These calculated values have been blurred a little, so none is exact

monoclinic HZO in Pc, pair made of a substitutional Al impurity at the Hf site and a substitutional Sr impurity at the Hf site, ordered arrangement of the alloy atoms
functional: approximate HSE06
remark: the host may rearrange around Al_Hf–Sr_Hf(-1)
association energy for (Al_Hf–Sr_Hf)′ from Al_Hf′ + Sr_Hf× (isolated defects minus complex): 1.45 eV

polar orthorhombic hafnium oxide in Pca21, pair made of a substitutional Sc impurity at the Hf site and an O monovacancy
functional: approximate HSE06
association energy for (Sc_Hf–V_O)′ from Sc_Hf′ + V_O× (isolated defects minus complex): 0.38 eV

4H-silicon carbide in P63mc, pair made of a Si monovacancy and a Si monovacancy
functional: approximate HSE06
remark: v_Si–v_Si(-2) can rearrange into a lower defect; v_Si can rearrange into a lower defect
association energy for (V_Si–V_Si)′′ from V_Si′ + V_Si′ (isolated defects minus complex): -0.74 eV